Estimates for ideal, clean interfaces

According to ML-predicted r2SCAN+rVV10, Dy(0001) deposited on K2PtS2(001) (remark: this method failed a lab check: work of separation) has a work of separation of 0.9 J/m².
At the ML-predicted r2SCAN+rVV10 level, Cu2CdSiTe4(110) deposited on Cu2O(110) shows a work of separation of 1.15 J/m².
At the ML-predicted r2SCAN+rVV10 level, TaP(001) deposited on NbGa3(112) shows a work of separation of 4.46 J/m².
At the ML-predicted r2SCAN+rVV10 level, TiRe(100) deposited on K(111) shows a work of separation of 1.32 J/m².